Estimated by a model fitted to DFT

Calculations on NbC(100) on ZnSnP2(110) with estimated r2SCAN+rVV10 (remark: this method failed a lab check: work of separation) yield a work of separation (WoS) of 0.96 J m⁻².
With estimated r2SCAN+rVV10, we obtain for P63/mmc Ti2AlN(10-10) on R-3 Y6WO12(11-20) (remark: this method failed a lab check: work of separation) a work of separation (WoS) of 1.06 J m⁻².
With estimated r2SCAN+rVV10, we obtain for TaAs(001) on ZnF2(100) (remark: this method failed a lab check: work of separation) a work of separation (WoS) of 2.67 J m⁻².
Calculations on SiO2(100) (P41212) on SrCl2(110) with estimated r2SCAN+rVV10 yield a work of separation (WoS) of 1.77 J m⁻².
Calculations on LaRu2(100) on cubic LaAlO3(100) with estimated r2SCAN+rVV10 (remark: this method failed a lab check: work of separation) yield a work of separation (WoS) of 2.12 J m⁻².
With estimated r2SCAN+rVV10, we obtain for Si(100) on SrBi2Ta2O9(100) a work of separation (WoS) of 2.62 J m⁻².
Calculations on Ti2AlN(0001) on Th(110) with estimated r2SCAN+rVV10 yield a work of separation (WoS) of 3 J m⁻².
With estimated r2SCAN+rVV10, we obtain for I4/mcm Ni2B(101) on R-3m PdCoO2(0001) a work of separation (WoS) of 4.83 J m⁻².
With estimated r2SCAN+rVV10, we obtain for P63/mmc Ta4AlC3(0001) on Pm-3m HoRh(111) a work of separation (WoS) of 4.08 J m⁻².
Calculations on the Cu3Au(111)–ZrC(110) interface with estimated r2SCAN+rVV10 (remark: this method has passed no lab check, and failed one on pairs that react) yield an interfacial cleavage energy of 3.52 J m⁻².
With estimated r2SCAN+rVV10, we obtain for I4/mmm Ba2ZnN2(001) on P63mc CdS(10-10) a work of separation (WoS) of 0.99 J m⁻².
With estimated r2SCAN+rVV10, we obtain for SmRh(110) on Sr3GeO(001) (remark: this method failed a lab check: work of separation) a work of separation (WoS) of 1.25 J m⁻².
With estimated r2SCAN+rVV10, we obtain for Fm-3m Ir(111) on I4/mcm Ta2Si(112) a work of separation (WoS) of 5.38 J m⁻².
Calculations on NbPd3(101) on Mo5Si3(101) with estimated r2SCAN+rVV10 yield a work of separation (WoS) of 4.73 J m⁻².
With estimated r2SCAN+rVV10, we obtain for Na2S(110) on Ag2GeS3(100) a work of separation (WoS) of 0.46 J m⁻².
With estimated r2SCAN+rVV10, we obtain for I4122 CdAs2(110) on R-3 ZnPtF6(01-12) a work of separation (WoS) of 0.94 J m⁻².
Calculations on BaF2(111) on RbLaS2(0001) with estimated r2SCAN+rVV10 yield a work of separation (WoS) of 0.22 J m⁻².
Calculations on YCo5(10-10) on Re(0001) with estimated r2SCAN+rVV10 yield a work of separation (WoS) of 4.38 J m⁻².
With estimated r2SCAN+rVV10, we obtain for CaIn2P2(10-10) on Ge(110) a work of separation (WoS) of 0.95 J m⁻².
With estimated r2SCAN+rVV10, we obtain for the NiAl(110)–V2O5(001) interface (remark: this method failed a lab check: a work of adhesion's change between two substrates) an interfacial cleavage energy of 1.36 J m⁻².
Calculations on ErAs(100) on LaNi2(110) with estimated r2SCAN+rVV10 yield a work of separation (WoS) of 2.01 J m⁻².
Calculations on VFeSb(110) on SiSe2(100) with estimated r2SCAN+rVV10 yield a work of separation (WoS) of 0.77 J m⁻².
With estimated r2SCAN+rVV10, we obtain for Rh(100) on Ba2In2O5(100) (remark: this method failed a lab check: work of separation) a work of separation (WoS) of 2.47 J m⁻².
Calculations on the Pt3Sn(111)–SrF2(111) interface with estimated r2SCAN+rVV10 (remark: this method failed a lab check: a work of adhesion's change between two substrates) yield an interfacial cleavage energy of 0.46 J m⁻².